Surrogate-model predictions

At the ML-estimated r²SCAN+rVV10 level, face-centered cubic Th(100)/cubic KBr(110) (remark: this method failed a lab check: work of separation) shows a work of separation of 0.39 J/m².
At the ML-estimated r²SCAN+rVV10 level, R-3m RbTmS2(0001) on R-3m NaLuS2(0001) shows a work of separation of 1.33 J/m².